* Sr3CoInO6 (R-3c), at 300 K: ML-r²SCAN+U lattice thermal conductivity without isotope scattering 7 W/(m K)
* Cr12Ge3Se29Sr3Zr (P1, no. 1): ML-DFT-r2SCAN (remark: without LO-TO splitting) highest-frequency Γ mode without LO–TO splitting 309 cm-1
* C11Sb6Sn2Ti20 (I4/mcm, no. 140): ML-DFT-r2SCAN estimated band gap 0.0 eV
* Te10VW4 (R3m, no. 160): ML-r²SCAN+rVV10 (remark: without LO-TO splitting) highest-frequency Γ mode without LO–TO splitting 281 cm-1
* NaSb0.75Ta0.25O3/Pb0.5Ba0.5SnO3 heterojunction, strained to KTa0.25Nb0.75O3 (001): an ML model of a dielectric-dependent hybrid with spin–orbit coupling (remark: this method failed a lab check) ΔEc (second layer relative to the first layer) 0.2 eV
* Au2Cu3Pt (Fdd2, no. 43): ML-DFT-r2SCAN Drude plasma energy ħΩ_p 5.7 eV
* YCuNi4Ru9Rh6 (I4/mmm): ML-DFT-r2SCAN Drude plasma energy ħΩ_p 3.9 eV
* cubic lanthanum oxide (110)/rhombohedral Sb2TeSe2(0001) stack: ML-r²SCAN+rVV10 with HSE06 band edges ΔEv (film relative to the substrate) -0.9 eV
* amorphous Sn62Mg22In16 oxide: ML-r²SCAN+rVV10 (remark: a learned potential made the glass) ΔEf -2.0 eV/atom
* a-In0.78Hf0.22O1.61: ML-r²SCAN+rVV10 (remark: a learned potential made the glass) Young's modulus (Y) 114 GPa
* Fe15Pt40Ru (P1, no. 1): ML-DFT-r2SCAN shear modulus G 76 GPa
* Mg6S5Se (C2/m, no. 12), H_S center: ML-r²SCAN with HSE06 band edges (remark: further charges may be stable) (-/0) charge transition level above the VBM 2.5 eV